amorphous Hf64La29Ti7 oxide by ML-r²SCAN (remark: a learned potential made the glass) → static dielectric constant 21